Approximate values from a learned model for materials that may not exist (not first-principles results):

Within an ML model of the study of adsorption in HSE06+D4 (starting from r2SCAN+rVV10's structures), Ca4Al6WO16 (001) [P2_1] is found to have an adsorption energy of S by HSE06+D4 of 0.06 eV.
the Sr0.5Pb0.5SnO3–SrSnO3 heterointerface grown on PrScO3(001) was studied in an ML model of a dielectric-dependent hybrid with spin–orbit coupling (remark: this method failed a lab check), where its hole barrier from the first layer into the second equals 1.14 eV.